Estimates for ideal, clean interfaces

With surrogate r2SCAN+rVV10, we obtain for Ru2Si(001) with a TaSi2(10-10) overlayer a work of separation (WoS) of 4.51 J/m².
Calculations on P6/mmm La10Si8O3(10-10) on P4/ncc Sr3SiO5(110) with surrogate r2SCAN+rVV10 (remark: this method failed a lab check: work of separation) yield a work of separation (WoS) of 1.23 J/m².
With surrogate r2SCAN+rVV10, we obtain for SnO2(100) with a Co2Si(100) overlayer (remark: this method failed a lab check: work of separation) a work of separation (WoS) of 2 J/m².
Calculations on YVO4(110) with a NiB(111) overlayer with surrogate r2SCAN+rVV10 (remark: this method failed a lab check: work of separation) yield a work of separation (WoS) of 0.91 J/m².
With surrogate r2SCAN+rVV10, we obtain for Pt2B(0001) with a Cr(100) overlayer a work of separation (WoS) of 3.82 J/m².
With surrogate r2SCAN+rVV10, we obtain for I4/mmm Gd2BiO2(101) on P4132 Ta3Al2C(110) a work of separation (WoS) of 2.16 J/m².
Calculations on InS(101) with a NiSb2(010) overlayer with surrogate r2SCAN+rVV10 (remark: this method failed a lab check: work of separation) yield a work of separation (WoS) of 0.6 J/m².
Calculations on AgAlSe2(110) with a La2O2Se(01-11) overlayer with surrogate r2SCAN+rVV10 yield a work of separation (WoS) of 0.68 J/m².
With surrogate r2SCAN+rVV10, we obtain for R-3m YOF(01-12) on R-3m KLaO2(0001) a work of separation (WoS) of 0.39 J/m².
Calculations on ZnGeN2(100) with a V2O5(001) overlayer with surrogate r2SCAN+rVV10 yield a work of separation (WoS) of 0.74 J/m².
Calculations on AgInTe2(001) with a ThOS(001) overlayer with surrogate r2SCAN+rVV10 yield a work of separation (WoS) of 0.45 J/m².
With surrogate r2SCAN+rVV10, we obtain for PtS(100) with a Nb(110) overlayer (remark: this method failed a lab check: work of separation) a work of separation (WoS) of 3.23 J/m².
With surrogate r2SCAN+rVV10, we obtain for Cmcm YSi(010) on Pm-3m VTc(111) a work of separation (WoS) of 3.19 J/m².
Calculations on ZnCN2(110) with a Ti5Al2C3(0001) overlayer with surrogate r2SCAN+rVV10 (remark: this method failed a lab check: work of separation) yield a work of separation (WoS) of 2.15 J/m².
Calculations on BaZnOS(010) with a BaSnO3(100) overlayer with surrogate r2SCAN+rVV10 yield a work of separation (WoS) of 0.8 J/m².
With surrogate r2SCAN+rVV10, we obtain for ZnV2O6(10-1) with a Ti3SiC2(0001) overlayer (remark: this method failed a lab check: work of separation) a work of separation (WoS) of 4.59 J/m².